# Predictions of a model fitted to DFT for possibly hypothetical materials (not calculations)

We ran ML-r2SCAN+U+rVV10 shifted to the HSE06 gap on V3TeI4Br3 [P1] and found that its direct absorption edge (α = 10 μm⁻¹) is 1.6 eV.

We ran ML-r2SCAN+U+rVV10 shifted to the HSE06 gap on FeAlO2Br [P1] and found that its direct absorption edge (α = 10 μm⁻¹) is 5.3 eV.

We ran ML-r2SCAN+rVV10 shifted to the HSE06 gap on C6H18SbCl2NSi2 [P-1] and found that its direct absorption edge (α = 10 μm⁻¹) is 4.7 eV.

When In2Ga2Se6SF3 [Cc, #9] is calculated with ML-r2SCAN shifted to the HSE06 gap, the direct absorption edge (α = 10 μm⁻¹) is 2.6 eV.

When ZrI2 (zirconium diiodide) [P-1, #2] is calculated with ML-r2SCAN+rVV10 shifted to the HSE06 gap, the direct absorption edge (α = 10 μm⁻¹) is 1.3 eV.

We ran ML-r2SCAN+rVV10 shifted to the HSE06 gap on KAgZrS3 [P21/m, #11] and found that its direct absorption edge (α = 10 μm⁻¹) is 3.0 eV.

When GaAs3O9 [C2/c] is calculated with ML-r2SCAN+U shifted to the HSE06 gap, the direct absorption edge (α = 10 μm⁻¹) is 5.8 eV.

We ran ML-r2SCAN shifted to the HSE06 gap on K2BaSi2O6 [P-3m1, #164] and found that its direct absorption edge (α = 10 μm⁻¹) is 7.5 eV.

We ran ML-r2SCAN shifted to the HSE06 gap+SOC on InIrCl6 [C2/m, #12] and found that its direct absorption edge (α = 10 μm⁻¹) is 4.2 eV.

When LiNaCeBr6 [P-31c, #163] is calculated with ML-r2SCAN+rVV10 shifted to the HSE06 gap, the direct absorption edge (α = 10 μm⁻¹) is 2.8 eV.

We ran ML-r2SCAN+U shifted to the HSE06 gap on Na2TlMnF8 [Cmmm, #65] and found that its direct absorption edge (α = 10 μm⁻¹) is 6.0 eV.

We ran ML-r2SCAN+rVV10 shifted to the HSE06 gap on Ba6N3FCl2 [P-3m1, #164] and found that its direct absorption edge (α = 10 μm⁻¹) is 2.9 eV.